Rough figures, taken from calculations and perturbed at random.

Approximate hybrid DFT (HSE06) | Ba on Hf's site next to Sn on Hf's site in monoclinic HfO2 (P21/c) (remark: the host may rearrange around Ba_Hf–Sn_Hf(+1); a lower state of Ba_Hf–Sn_Hf(+1) may be missing; the host may rearrange around Ba_Hf–Sn_Hf(0)) | E_c − ε(+/0) | about 4.78 eV
Approximate r2SCAN with hybrid band edges predicts the valence-edge offset (barrier for holes from 4H-SiC into Ga0.9Hf0.1O1.55) for the a-Ga0.9Hf0.1O1.55/4H-SiC heterojunction (remark: a learned potential made the glass) to be 3.06 eV.
Density functional theory with approximate r2SCAN+rVV10 with HSE06 band edges puts the electron barrier from AlF3 into KNdS2 for R-3m KNdS2(10-14) on R-3c AlF3(11-20) (remark: 4f levels left out) at -1.42 eV.
As for MoO3 on MgAl2S4 (remark: unreliable, as it has next to no gap; this method failed a lab check: barrier for holes), the hole barrier from MgAl2S4 into MoO3 with approximate r2SCAN+rVV10 with HSE06 band edges comes out at about 1.8 eV.
Estimated E_b (energy released on pairing) for neutral defects for a Zr-for-Al substitution next to a Ga-for-Al substitution in w-aluminium nitride (approximate hybrid DFT (HSE06)): 0.67 eV.
System: phosphorus substituted for arsenic at the interface of In0.25Ga0.75As grown on GaAs(001) (1.56·10¹⁴ at./cm²); functional: approximate DFT (r2SCAN); band offset shift (In0.25Ga0.75As − GaAs): -0.03 eV.
For reference, the approximate DFT (r2SCAN) upper bound on the 3D migration barrier for W interstitial migration in rhombohedral yttrium oxide fluoride (charge state +2) (remark: In r2SCAN the search met a form with two or more host atoms on other elements' sites, 3.1 eV under the path's top) is about 5.1 eV.
